Machine-learning estimates, not calculations

ML-estimated HSE06 predicts that the +3 state of Lu interstitial in SrTiO3 (tetragonal) has a kinetic barrier to long-range diffusion of 1.95 eV. estimated HSE06 predicts that the +1 state of Ga in interstitial configuration in ZrO2 [P42/nmc] (tetragonal) has a kinetic barrier to long-range diffusion of 1.52 eV. surrogate r2SCAN gives Sr migration by the vacancy mechanism in In2O3 [Ia-3] (bixbyite, on In's site, paired with a vacancy of In, charge -4) a migration barrier of 2.28 eV. ML-predicted r2SCAN predicts that the -1 state of substitutional Fe on the Zn sublattice diffusing with a Zn vacancy in ZnO [P63mc] (wurtzite) has a migration barrier of 1.08 eV. ML-estimated HSE06 predicts that Ni_C + V_C complex with charge 0 in diamond has a diffusion barrier of 7.94 eV. ML-HSE06 gives In in interstitial configuration carrying total charge +3 in CaF2 (fluorite-type) a migration barrier of 2.33 eV. ML-estimated HSE06 gives mobile interstitial Sb [+3] in ZnTe [F-43m] (zinc-blende) a migration barrier of 1.12 eV. ML-estimated r2SCAN gives the Ca_Ge–V_Ge complex in the -6 charge state in rutile GeO2 a migration barrier of 2.53 eV.